{"formula": "Cs3AsP2", "sg": "Cc", "xc": "ML-r²SCAN+rVV10", "r2SCAN-BTE orientationally averaged lattice thermal conductivity at room temperature in the isotopically pure limit [W m-1 K-1]": 0.34}
{"formula": "Li2CuV2O7", "sg": "Amm2, No. 38", "case": "300 K", "xc": "ML-r²SCAN", "κ_lat without phonon-isotope scattering [W m-1 K-1]": 2.42}
{"formula": "Ca3Si8Se14", "sg": "P21/c, No. 14", "xc": "ML-r²SCAN", "r2SCAN-BTE orientationally averaged lattice thermal conductivity at room temperature in the isotopically pure limit [W m-1 K-1]": 0.69}
{"formula": "Sr6Hf2ThZr3N12", "sg": "P2/m, No. 10", "case": "300 K", "xc": "ML-r²SCAN", "κ_lat without phonon-isotope scattering [W m-1 K-1]": 3.7}
{"formula": "B2Se3", "sg": "Cc, No. 9", "xc": "ML-r²SCAN", "r2SCAN-BTE orientationally averaged lattice thermal conductivity at room temperature in the isotopically pure limit [W m-1 K-1]": 23.0}
{"formula": "Pb2Ac2O7", "sg": "Fd-3m, No. 227", "case": "300 K", "xc": "ML-r²SCAN", "κ_lat without phonon-isotope scattering [W m-1 K-1]": 4.3}
{"formula": "Y2CuAuO4", "sg": "P-6m2, No. 187", "xc": "ML-r²SCAN", "r2SCAN-BTE orientationally averaged lattice thermal conductivity at room temperature in the isotopically pure limit [W m-1 K-1]": 11.7}
{"formula": "Ba4Cd2In6Te6S9", "sg": "P-1, No. 2", "case": "temperature: 300", "xc": "ML-r²SCAN+rVV10", "r2SCAN-BTE orientationally averaged lattice thermal conductivity at room temperature in the isotopically pure limit [W m-1 K-1]": 0.64}
{"formula": "BaPdAs2O7", "sg": "P-1, No. 2", "case": "300 K", "xc": "ML-r²SCAN", "κ_lat without phonon-isotope scattering [W m-1 K-1]": 1.88}
{"formula": "K2TiSe3", "sg": "Pm", "xc": "ML-r²SCAN+rVV10", "r2SCAN-BTE orientationally averaged lattice thermal conductivity at room temperature in the isotopically pure limit [W m-1 K-1]": 0.65}
{"formula": "LuPO4", "sg": "Cmcm, No. 63", "xc": "ML-r²SCAN", "r2SCAN-BTE orientationally averaged lattice thermal conductivity at room temperature in the isotopically pure limit [W m-1 K-1]": 9.5}
{"formula": "Be3Zn3Cu2Ni2Se10", "sg": "I-4m2, No. 119", "xc": "ML-r²SCAN", "r2SCAN-BTE orientationally averaged lattice thermal conductivity at room temperature in the isotopically pure limit [W m-1 K-1]": 8.5}
{"formula": "Sn11Ge3Bi2Te5S18", "sg": "P-421m, No. 113", "case": "300 K", "xc": "ML-r²SCAN+rVV10", "κ_lat without phonon-isotope scattering [W m-1 K-1]": 0.61}
{"formula": "Si9Ag2HgSe2S2", "sg": "C2/m, No. 12", "case": "300 K", "xc": "ML-r²SCAN+rVV10", "κ_lat without phonon-isotope scattering [W m-1 K-1]": 3.18}
{"formula": "Li7Hf6MgN11", "sg": "P213, No. 198", "xc": "ML-r²SCAN", "r2SCAN-BTE orientationally averaged lattice thermal conductivity at room temperature in the isotopically pure limit [W m-1 K-1]": 7.1}
{"formula": "GdGa3Cu4O12", "sg": "Pm, No. 6", "case": "temperature: 300", "xc": "ML-r²SCAN", "r2SCAN-BTE orientationally averaged lattice thermal conductivity at room temperature in the isotopically pure limit [W m-1 K-1]": 10.3}
{"formula": "NaBaYWO6", "sg": "F-43m, No. 216", "case": "300 K", "xc": "ML-r²SCAN+rVV10", "κ_lat without phonon-isotope scattering [W m-1 K-1]": 2.48}
{"formula": "LaBaMo2O8", "sg": "P-1, No. 2", "case": "300 K", "xc": "ML-r²SCAN", "κ_lat without phonon-isotope scattering [W m-1 K-1]": 1.50}
{"formula": "Y2Al4C7N10", "sg": "C2/c, No. 15", "case": "300 K", "xc": "ML-r²SCAN", "κ_lat without phonon-isotope scattering [W m-1 K-1]": 4.5}
{"formula": "K2Mg3Te4", "sg": "Cm", "xc": "ML-r²SCAN+rVV10", "r2SCAN-BTE orientationally averaged lattice thermal conductivity at room temperature in the isotopically pure limit [W m-1 K-1]": 0.70}
{"formula": "BaCaMgTe3", "sg": "R3m, No. 160", "case": "temperature: 300", "xc": "ML-r²SCAN", "r2SCAN-BTE orientationally averaged lattice thermal conductivity at room temperature in the isotopically pure limit [W m-1 K-1]": 1.93}
{"formula": "ordered BiTe0.5Se2.5", "sg": "P-1, No. 2", "case": "300 K", "xc": "ML-r²SCAN+rVV10", "κ_lat without phonon-isotope scattering [W m-1 K-1]": 0.80}
{"formula": "Ti2CoIrSb2", "sg": "Pm, No. 6", "case": "temperature: 300", "xc": "ML-r²SCAN", "r2SCAN-BTE orientationally averaged lattice thermal conductivity at room temperature in the isotopically pure limit [W m-1 K-1]": 14.8}
{"formula": "ZnMnAl4S8", "sg": "P-4, No. 81", "case": "300 K", "xc": "ML-r²SCAN", "κ_lat without phonon-isotope scattering [W m-1 K-1]": 10.6}